Machine-learning estimates, not calculations

{"formula": "baddeleyite (ZrO2)", "case": "V(Zr)–Sc(Zr) center", "xc": "ML-estimated HSE06", "Eb for Sc(Zr) (q = -1) + V(Zr) (q = -1) → (Sc(Zr)–V(Zr)) (q = -2) (positive = bound) [eV]": 0.04}
{"formula": "HfZrO4", "sg": "Pc", "case": "Cd on Hf's site next to Sr on Hf's site, an ordered alloy", "xc": "ML-predicted HSE06", "Eb for Cd(Hf) (q = -2) + Sr(Hf) (q = -2) → (Cd(Hf)–Sr(Hf)) (q = -4) (positive = bound) [eV]": -0.5}
{"formula": "antiferrodistortive TiSrO3", "case": "Zr(Ti)–Cl(O) center", "xc": "surrogate HSE06", "Eb for Fermi level at the host's own trapped hole's level (positive = bound) [eV]": -0.25}
{"formula": "cubic In2O3", "case": "V(In)–Ga(In) center", "xc": "estimated HSE06", "Eb for Ga(In) (q = 0) + V(In) (q = +1) → (Ga(In)–V(In)) (q = +1) (positive = bound) [eV]": 0.46}
{"formula": "rutile SnO2", "sg": "P4_2/mnm", "case": "Co(i)–La(Sn) center", "xc": "ML-predicted HSE06", "Eb for Fermi energy at the conduction band edge (positive = bound) [eV]": 0.75}
{"formula": "o-HfO2", "sg": "Pca2_1", "case": "C(i)–Ta(Hf) center", "xc": "ML-estimated HSE06", "Eb for Ta(Hf) (q = +1) + C(i) (q = +4) → (Ta(Hf)–C(i)) (q = +5) (positive = bound) [eV]": -0.33}
{"formula": "3C-SiC", "case": "In(C)–In(C) center", "xc": "ML-predicted HSE06", "Eb for neutral defects (positive = bound) [eV]": 0.89}
{"formula": "ZnO", "case": "La(Zn)–Ag(Zn) center", "xc": "ML-predicted HSE06", "Eb for Ag(Zn) (q = -1) + La(Zn) (q = +1) → (Ag(Zn)–La(Zn)) (q = 0) (positive = bound) [eV]": 0.54}
{"formula": "GaN", "case": "K(Ga)–Ca(Ga) center", "xc": "ML-estimated HSE06", "Eb for Ca(Ga) (q = -1) + K(Ga) (q = -2) → (Ca(Ga)–K(Ga)) (q = -3) (positive = bound) [eV]": -0.77}
{"formula": "InGaZnO4", "sg": "P2/m", "case": "As on O's site next to Ca on Zn's site, an ordered alloy", "xc": "estimated HSE06", "Eb for Fermi energy at the valence band edge (positive = bound) [eV]": 0.12}
{"formula": "wurtzite AlN", "sg": "P63mc", "case": "Sr on Al's site next to Zn on Al's site", "xc": "surrogate HSE06", "Eb for Sr(Al) (q = 0) + Zn(Al) (q = -1) → (Sr(Al)–Zn(Al)) (q = -1) (positive = bound) [eV]": 0.45}
{"formula": "zinc-blende Si0.5Ge0.5", "case": "Sr(Si)–Ga(Ge) center, an ordered alloy", "xc": "estimated HSE06", "Eb for Ga(Ge) (q = -1) + Sr(Si) (q = 0) → (Ga(Ge)–Sr(Si)) (q = -1) (positive = bound) [eV]": 0.49}
{"formula": "sapphire (Al2O3)", "case": "C(i)–Mg(Al) center", "xc": "estimated HSE06", "Eb for Mg(Al) (q = -1) + C(i) (q = -1) → (Mg(Al)–C(i)) (q = -2) (positive = bound) [eV]": -0.14}
{"formula": "2H-WSe2", "sg": "P63/mmc", "case": "C on W's site next to O on Se's site", "xc": "estimated HSE06", "Eb for Fermi energy at the valence band edge (positive = bound) [eV]": 0.06}
{"formula": "Si2N2O", "sg": "Cmc2_1", "case": "F(i)–Y(Si) center", "xc": "estimated HSE06", "Eb for Y(Si) (q = 0) + F(i) (q = 0) → (Y(Si)–F(i)) (q = 0) (positive = bound) [eV]": 1.69}
{"formula": "hexagonal BN", "case": "Cl(i)–Ag(B) center", "xc": "ML-HSE06", "Eb for neutral defects (positive = bound) [eV]": 4.27}